Estimates from a network trained on simulations for real and hypothetical materials.

- Pm-3m BaZrO3(110) on Pnma CaSnO3(100): ML-r2SCAN+rVV10 (remark: this method failed a lab check) work of separation W_sep 3.07 J m-2
- TaB2(10-11)/hexagonal GaN(11-20) interface: ML-r2SCAN+rVV10 (remark: this method failed a lab check) work of separation W_sep 1.91 J m-2
- cubic ZrO2(111)/AlSb(110) interface: ML-r2SCAN+rVV10 (remark: this method failed a lab check) work of separation W_sep 0.78 J m-2
- NdMg2(111)/BAs(110) interface: ML-r2SCAN+rVV10 (remark: this method failed a lab check) work of separation W_sep 2.28 J m-2
- Pm-3m MgPd(111) on P63/mmc WS2(0001): ML-r2SCAN+rVV10 (remark: this method failed a lab check) work of separation W_sep 0.86 J m-2
- I41/a SrWO4(112) on P21/m ZrSe3(001): ML-r2SCAN+rVV10 (remark: this method failed a lab check) work of separation W_sep 0.32 J m-2
- MgSiN2(010)/InF3(10-11) interface: ML-r2SCAN+rVV10 (remark: this method failed a lab check) work of separation W_sep 2.22 J m-2
- NaBr(110)/V3B4(110) interface: ML-r2SCAN+rVV10 (remark: this method failed a lab check) work of separation W_sep 0.68 J m-2
- YbSi2(10-11)/trigonal SiO2(01-11) interface: ML-r2SCAN+rVV10 (remark: this method failed a lab check) work of separation W_sep 1.48 J m-2
- NbSe2(0001)/Au(111) interface: ML-r2SCAN+rVV10 (remark: this method failed a lab check) work of separation W_sep 0.96 J m-2
- Ti2N(110)/Nb5Te4(110) interface: ML-r2SCAN+rVV10 (remark: this method failed a lab check) work of separation W_sep 2.41 J m-2
- Ni(111)/cubic CdSe(110) interface: ML-r2SCAN+rVV10 (remark: this method failed a lab check) work of separation W_sep 1.54 J m-2
- Ba3P2O8(0001)/KPrO2(10-14) interface, fit 2: ML-r2SCAN+rVV10 (remark: this method failed a lab check) work of separation W_sep 0.55 J m-2
- MgTe2(100)/Ba2ZrS4(001) interface: ML-r2SCAN+rVV10 (remark: this method failed a lab check) work of separation W_sep 0.41 J m-2
- TaN(10-10) [P-62m]/rhombohedral InSe(0001) interface: ML-r2SCAN+rVV10 (remark: this method failed a lab check) work of separation W_sep 1.51 J m-2
- KPrO2(10-14)/ZnSe(110) interface: ML-r2SCAN+rVV10 (remark: this method failed a lab check) work of separation W_sep 0.56 J m-2
- TiS3(001)/Ga4GeO8(201) interface: ML-r2SCAN+rVV10 (remark: this method failed a lab check) work of separation W_sep 0.25 J m-2
- Dy(10-11)/Ba2CaWO6(112) interface, fit 3: ML-r2SCAN+rVV10 (remark: this method failed a lab check) work of separation W_sep 2.37 J m-2
- Sc2C(0001)/Ag2BaSnS4(100) interface: ML-r2SCAN+rVV10 (remark: this method failed a lab check) work of separation W_sep 2.59 J m-2
- Ni3Se2(10-11)/Ni3B(001) interface: ML-r2SCAN+rVV10 (remark: this method failed a lab check) work of separation W_sep 2.46 J m-2
- XeF4(100)/rhombohedral Al2O3(0001) interface: ML-r2SCAN+rVV10 (remark: this method failed a lab check) work of separation W_sep 1.06 J m-2
- Mg3Sb2(0001)/MgH2(100) interface: ML-r2SCAN+rVV10 (remark: this method failed a lab check) work of separation W_sep 0.68 J m-2
- Si(100)/Si(110) interface, fit 4: ML-r2SCAN+rVV10 (remark: this method failed a lab check) work of separation W_sep 2.74 J m-2
- Ti2GaN(10-10)/Ru(0001) interface, fit 3: ML-r2SCAN+rVV10 (remark: this method failed a lab check) work of separation W_sep 3.17 J m-2
- AuSn4(010)/FePt(100) interface: ML-r2SCAN+rVV10 (remark: this method failed a lab check) work of separation W_sep 2.87 J m-2
- In4Se3(010)/Sm2O2Se(01-11) interface, fit 2: ML-r2SCAN+rVV10 (remark: this method failed a lab check) work of separation W_sep 0.36 J m-2
- SrN6(113)/Cu(100) interface, fit 2: ML-r2SCAN+rVV10 (remark: this method failed a lab check) work of separation W_sep 0.82 J m-2
- Fd-3m TiW(100) [bcc (100)] on P63/mcm Zr5Ge3(0001): ML-r2SCAN+rVV10 (remark: this method failed a lab check) work of separation W_sep 3.84 J m-2
- AcH2(110)/TiAl(110) interface: ML-r2SCAN+rVV10 (remark: this method failed a lab check) work of separation W_sep 1.56 J m-2
- CuAlTe2(110)/CsPbCl3(100) interface: ML-r2SCAN+rVV10 (remark: this method failed a lab check) work of separation W_sep 0.42 J m-2
- TmTl(100)/tetragonal YSi2(001) interface: ML-r2SCAN+rVV10 (remark: this method failed a lab check) work of separation W_sep 3.16 J m-2
- Ac(100)/triclinic HfZrO4(110) [baddeleyite (110)] interface: ML-r2SCAN+rVV10 (remark: this method failed a lab check) work of separation W_sep 1.61 J m-2